Throughout this document, values are a machine-learned model's estimates of what the named functional would produce, not calculations or measurements. Some random noise has been added.

Within the estimated r2SCAN+rVV10 approximation, the work of separation (relaxed, with the impurity staying on whichever surface gives the lower energy) for the In(101)/tetragonal zirconia-type HfO$_2$(001) interface with 12.1 atoms/nm² of B (remark: this method failed a lab check: a work of adhesion's change between two substrates) takes the value 0.3 J/m^2.
Estimated DFT-r2SCAN | the Na interstitial at the a-In$_{0.9}$P$_{0.1}$O$_{1.6}$/Si(001) interface (remark: an idealized interface; a learned potential made the glass) | interfacial dopant segregation energy | -3.8 eV
According to estimated DFT-r2SCAN, the bulk-to-interface transfer energy (dopant energy at the best interface site minus that in the semiconductor) for a-Y$_2$Zr$_2$O$_7$ on Si$_3$Ge(001) with the Al_i defect at the interface (remark: an idealized interface; a learned potential made the glass) equals about -1.5 eV.
For a layer of Os(0001) on a substrate of B-terminated NbB$_2$(0001) with C impurities at 8.6e14 cm⁻² sandwiched between them (remark: this method has passed no lab check, and failed one on pairs that react), estimated r2SCAN+rVV10 gives the work of separation as 3.2 J/m^2.
Within the estimated DFT-r2SCAN approximation, the relaxed work of separation for the interface between Rh(001) and IrO$_2$(100) containing O at a dose of 1.3e15 cm^-2 (remark: not checked against measurements) takes the value about 1.5 J/m^2.
For reference, the estimated r2SCAN+rVV10 relaxed work of adhesion for a film of In(101) on VC(110) with 8.9e14 atoms/cm² of Cl at the interface (remark: this method has passed no lab check, and failed one on pairs that react) is 0.87 J/m^2.
We report the estimated DFT-HSE06 complex binding energy (isolated defects minus complex) for neutral pair from neutral constituents for the germanium–nitrogen complex (Ge_Ga–N_As) in zincblende gallium(III) arsenide (F-43m) as 0.42 eV.
If you need the segregation energy (dopant energy at the best interface site minus that inside the semiconductor) for a-Ca$_{0.8}$Ge$_{0.2}$O$_{1.2}$ on SiGe(001) with S substituting for Si at the interface (remark: an idealized interface; a learned potential made the glass), estimated DFT-r2SCAN gives -1.7 eV.
We consider a vacancy of Zr next to Be on Zr's site in monoclinic ZrO2 (P21/c), for which the estimated DFT-HSE06 association energy (neutral pair from neutral constituents, positive if bound) is -0.53 eV.
With estimated r2SCAN+rVV10, the relaxed work of separation for the RuAl(110)/YOF(0001) stack with 8.1 F atoms per square nanometre between the layers (remark: this method failed a lab check: a work of adhesion's change between two substrates) is 0.40 J/m^2.
At the estimated DFT-HSE06 level, the binding energy (separated minus paired, all defects neutral) for one Ti atom adsorbed on the sheet immediately neighbouring substitutional Ca on the Mo site in ML MoSe$_2$ is 2.2 eV.
